ML estimates (not first-principles results).

| formula | symmetry | system | method | remark | result |
|---|---|---|---|---|---|
| scheelite-type LiBiF₄ | - | bismuth–lithium anti-site defect pair, charge: 0 | ML-r2SCAN | - | energy to exchange two nearby atoms 1.90 eV |
| a-Se-Ge-Sb (14 at.% Ge and 13 at.% Sb, balance Se) | - | - | ML-r2SCAN+D3 | a learned potential made the glass | predicted gap without tail states 1.53 eV |
| amorphous indium magnesium tin aluminum oxide (In₀.₃₈Mg₀.₃₆Sn₀.₂₁Al₀.₀₅O₁.₄₂₅) | - | - | ML-r2SCAN+rVV10 | a learned potential made the glass | Young's modulus 120 GPa |
| MgBr₂ (0001) [P-3m1] deposited on CaSb₂O₆ (10-12) [P-31m] | - | - | ML-r2SCAN+rVV10 with HSE06 band edges | - | valence offset (film less substrate) 0.70 eV |
| monoclinic Zn₃Te₃P₃Se₄S₂ | P2₁/m | - | ML-r2SCAN+rVV10 | - | hole mass 0.93 m_e |
| rhombohedral Ag₅Au₂Al | R3 | - | ML-r2SCAN | - | predicted band gap 0.00 eV |
| PdTe (10-10) [P6₃/mmc] on LaTe (100) [Fm-3m] | - | - | ML-r2SCAN+rVV10 | this method failed a lab check | work of separation 1.43 J/m² |
| monoclinic Co₄MnS₈ | C2/m | (5 1 -1) face | ML-r2SCAN | - | surface energy 0.64 J/m² |
| hexagonal NbNi₃ | P6₃/mmc | interstitial nickel (Niᵢ) diffusion, path: the easiest | ML-r2SCAN on a learned potential's paths | - | migration barrier 0.43 eV |
| SiO₂/HfO₂ (amorphous, oxide dipole layer with Cs/Gd = 75/25) | - | - | ML-r2SCAN | a learned potential made the glass; this method failed a lab check; the HfO2 is largely crystalline | threshold shift -1.772 V |
| CuAlTeS | Cc | (010) surface | ML-r2SCAN+rVV10 | - | ionization energy 5.41 eV |
| LiTlSiF6 | P312 | at 300 K | ML-r2SCAN | - | isotopically pure lattice thermal conductivity 1.15 W/(m K) |
| tetragonal KNdSe₄ | P4/nbm | (0 0 1) face | ML-r2SCAN+rVV10 | 4f levels left out | ionization energy 1.51 eV |
| Ag2BiF6 | Pmn21 | - | ML-r2SCAN | - | plasma frequency 0.70 eV |
| orthorhombic La₂PtC | Cmcm | (0 4 1) face | ML-r2SCAN | - | surface energy 0.81 J/m² |
| MoO₃ (100) [Pnma] deposited on MnSe (100) [Fm-3m] | - | - | ML-r2SCAN+rVV10 with HSE06 band edges | - | valence offset (film less substrate) -2.68 eV |